Ca$_2$Ni$_2$Ge$_2$N (C2/m)
functional: ML-r2SCAN
P-wave velocity V$_P$: 5.13 km s⁻¹

ordered Mg$_{0.6}$Hg$_{0.4}$Se (C2)
functional: ML-r2SCAN+rVV10 and r2SCAN
maximum effective transverse piezoelectric stress constant of a clamped thin film: 0.36 C/m²

Ti4Ta2C3P3 (C2/c)
functional: ML-r2SCAN
imaginary part of the interband dielectric function at 0.5 eV: 50

junction between AlAs$_{1-x}$P$_x$ (x = 0.4375) and In$_x$Ga$_{1-x}$As (x = 0.625), pseudomorphic on AlAs(001)
functional: ML-HSE06+SOC
predicted energy gap of In$_{0.625}$Ga$_{0.375}$As: 0.584 eV

Rb$_2$AgRhCl$_6$ (P$\bar{3}$m1)
functional: ML-r2SCAN+rVV10 shifted to the HSE06 gap
refractive index along the c axis at 589 nm: 1.92

CrPt$_9$Sn$_2$ (P4/mmm)
functional: ML-r2SCAN
lateral contraction ratio ν: 0.363

palladium diselenide (Pnnm)
functional: ML-r2SCAN
imaginary part of the interband dielectric function at 0.5 eV: 43.6

LiHgSb14As7Pt (P3m1)
functional: ML-r2SCAN+rVV10
total DOS at the Fermi energy: 0.174 per eV per atom

F$_2$TiSi$_3$ (P2$_1$2$_1$2$_1$)
functional: ML-r2SCAN
atomization energy per atom: 4.84 eV atom⁻¹

CaBaCu6Ti4 (Pmmm)
functional: ML-r2SCAN
degree of spin polarisation at the Fermi energy: 6 %

lithium scandium bromide (Cmmm)
functional: ML-r2SCAN
non-SOC r2SCAN band gap: 3.41 eV

ScCuNi$_2$ (R$\bar{3}$m)
functional: ML-r2SCAN
imaginary part of the interband dielectric function at 5 eV: 6.82

Ac$_2$HgOsO$_8$ (C2/m)
functional: ML-r2SCAN
Young's modulus (Y): 86 GPa

Ti$_4$InTc$_6$Ge$_{10}$ (P1)
functional: ML-r2SCAN
quasi-static Q$_{LSPR}$ (−ε$_1$/ε$_2$) at 633 nm: 0.00

Ca$_2$Ti$_{12}$Ga$_{15}$AgSb$_3$ (P4/mmm)
functional: ML-r2SCAN
ρλ: 25.2 ×10⁻¹⁶ Ω m²

Zr2Ni2Rh4B (I4/mmm)
functional: ML-r2SCAN
reflectance (λ = 633 nm): 57.0 %

RbBa$_4$Sb$_3$O$_{12}$ (Im$\bar{3}$m)
functional: ML-r2SCAN
Young's modulus (Y): 156 GPa

Mg$_6$Pt$_5$ (C2/m)
functional: ML-r2SCAN
total DOS at the Fermi energy: 0.299 per eV per atom

MgAgSn (P4/mnc)
functional: ML-r2SCAN
resistivity × MFP, worst axis: 13.9 ×10⁻¹⁶ Ω m²

SbReO$_4$F (P2$_1$/c)
functional: ML-r2SCAN
strongest IR peak position: 734 1/cm

Tb7IrBr12 (R-3)
functional: ML-r2SCAN+rVV10 shifted to the HSE06 gap
refractive index at 589 nm (E ⊥ c): 2.04

orthorhombic arsenic anhydride, arsenic vacancy (VAs)
functional: ML-HSE06
remark: further charges may be stable
donor ionization energy (+/0): 1.96 eV

ordered In$_{0.75}$Al$_{0.25}$P (P$\bar{4}$3m)
functional: ML-r2SCAN
DOS effective mass m*$_{DOS}$ (holes): 2.02 m_e

In$_{15}$GdO$_{24}$ (C2)
functional: ML-r2SCAN shifted to the HSE06 gap
Abbe no.: 22.9

CsAgTl2F4 (P2/m)
functional: ML-HSE06
predicted direct gap E$_g$^dir: 3.67 eV

Li$_{10}$Zn$_4$O$_9$ (P4$_2$/nmc)
functional: ML-r2SCAN
theoretical density: 3.64 g/cm³

Zr8Fe7Co8Cu (P-1)
functional: ML-r2SCAN
average imaginary part of the interband relative permittivity (800–2500 nm): 47.4

RbNaTcAgRuO$_8$ (P$\bar{1}$)
functional: ML-r2SCAN shifted to the HSE06 gap
predicted blueshift of the absorption onset from the bandgap: 0.053 eV

TeNa$_2$ (C2)
functional: ML-r2SCAN and r2SCAN+rVV10
highest LO frequency of the IR-active modes: 204 1/cm

Zr$_5$Si$_2$Sn$_6$S$_2$O$_3$ (Imm2)
functional: ML-r2SCAN
lowest-energy plasmon: 16.2 eV

Zr$_2$La$_5$NbN$_8$ (P6$_3$/mmc)
functional: ML-r2SCAN
atomization energy per atom: 6.36 eV atom⁻¹

Ba2Mn2CuAs2O2 (I-4m2)
functional: ML-r2SCAN
absolute value of the spin polarization at E$_F$: 0.7 %